Estimates from a network trained on simulations (not first-principles results)

When the Ti₂Ga/CdS (10-10) interface is calculated with ML-r²SCAN, the areal energy density of the interface is -0.30 J/m^2.

When the ZrPd₃/c-BN (001) interface is calculated with ML-r²SCAN, the areal energy density of the interface is 4.20 J/m^2.

We ran ML-r²SCAN on the V₃Ir/CdTe (001) interface and found that its areal energy density of the interface is 1.56 J/m^2.

We ran ML-r²SCAN on the Zr₅Pb₃/InGaP₂ (001) interface and found that its areal energy density of the interface is -0.80 J/m^2.

We ran ML-r²SCAN on RuO2 on β-Ga2O3(100) and found that its areal energy density of the interface is 1.45 J/m^2.

We ran ML-r²SCAN on the V₃Pd/3C-SiC (110) interface and found that its areal energy density of the interface is 1.75 J/m^2.

When Ru2P on Si(111) is calculated with ML-r²SCAN, the areal energy density of the interface is 0.08 J/m^2.

When Fe3Si on CdZnTe2(001) is calculated with ML-r²SCAN, the areal energy density of the interface is 2.07 J/m^2.

When the YPt₂/β-Ga₂O₃ (-201) interface is calculated with ML-r²SCAN, the areal energy density of the interface is -1.43 J/m^2.

When the Pd₂Ga/O-terminated diamond (110) interface is calculated with ML-r²SCAN, the areal energy density of the interface is 2.00 J/m^2.

When the TaV₂/GaSb (001) interface is calculated with ML-r²SCAN, the areal energy density of the interface is 0.56 J/m^2.

When the IrGa/ZnSe (110) interface is calculated with ML-r²SCAN, the areal energy density of the interface is 0.97 J/m^2.

We ran ML-r²SCAN on the ZrNi/6H-SiC (0001) interface and found that its areal energy density of the interface is 1.27 J/m^2.

When the YGa₆/InAlAs₂ (001) interface is calculated with ML-r²SCAN, the areal energy density of the interface is -0.07 J/m^2.

When the YNi₃/β-Ga₂O₃ (001) interface is calculated with ML-r²SCAN, the areal energy density of the interface is -2.11 J/m^2.

We ran ML-r²SCAN on the YIr/CdTe (110) interface and found that its areal energy density of the interface is -0.26 J/m^2.

When the Y₃Ge₅/AlGaAs₂ (001) interface is calculated with ML-r²SCAN, the areal energy density of the interface is -0.16 J/m^2.

When the Ta₂AlC/β-Ga₂O₃ (100) interface is calculated with ML-r²SCAN, the areal energy density of the interface is -1.23 J/m^2.

When the TiRh₃/CdSe (000-1) interface is calculated with ML-r²SCAN, the areal energy density of the interface is 0.54 J/m^2.

When the YIn₃/SiGe (001) interface is calculated with ML-r²SCAN, the areal energy density of the interface is 0.53 J/m^2.

When the Ta/InAlP₂ (001) interface is calculated with ML-r²SCAN, the areal energy density of the interface is -0.18 J/m^2.

We ran ML-r²SCAN on the Ca/CdS (000-1) interface and found that its areal energy density of the interface is -5.19 J/m^2.

When the NiSi/β-Ga₂O₃ (100) interface is calculated with ML-r²SCAN, the areal energy density of the interface is 0.35 J/m^2.

When the ErSb/GaN (10-10) interface is calculated with ML-r²SCAN, the areal energy density of the interface is 0.66 J/m^2.